# Estimates from a network trained on simulations

ML-r2SCAN with hybrid band edges run on La0.8Zr0.2O1.6/gallium nitride stack (remark: a learned potential made the glass; this method failed a lab check) finished: conduction band discontinuity (insulator relative to the semiconductor) = 1.75 eV
ML-r2SCAN with hybrid band edges run on amorphous Y0.7Zr0.3O1.41N0.16 on GaN (remark: a learned potential made the glass; this method failed a lab check) finished: conduction band discontinuity (insulator relative to the semiconductor) = 1.35 eV
ML-r2SCAN with hybrid band edges run on Ge0.7Ta0.3O2.15/gallium arsenide stack (remark: a learned potential made the glass; this method failed a lab check) finished: conduction band discontinuity (insulator relative to the semiconductor) = 1.27 eV
ML-r2SCAN with hybrid band edges run on LuPrO3/1L-MoS2 stack (remark: a learned potential made the glass; this method failed a lab check; 4f levels left out) finished: conduction band discontinuity (insulator relative to the semiconductor) = 3.52 eV
ML-r2SCAN with hybrid band edges run on Al0.9Sn0.1O0.94P0.4/1L-MoS2 stack (remark: a learned potential made the glass; this method failed a lab check) finished: conduction band discontinuity (insulator relative to the semiconductor) = 1.72 eV
ML-r2SCAN with hybrid band edges run on amorphous Ta0.6In0.4O2.1 on GaN (remark: a learned potential made the glass; this method failed a lab check) finished: conduction band discontinuity (insulator relative to the semiconductor) = 0.67 eV
ML-r2SCAN with hybrid band edges run on Y0.7Zr0.3O0.66N0.66/gallium nitride stack (remark: a learned potential made the glass; this method failed a lab check) finished: conduction band discontinuity (insulator relative to the semiconductor) = 0.63 eV
ML-r2SCAN with hybrid band edges run on Nb0.6Hf0.4O2.3/4H-SiC stack (remark: a learned potential made the glass; this method failed a lab check) finished: conduction band discontinuity (insulator relative to the semiconductor) = -0.05 eV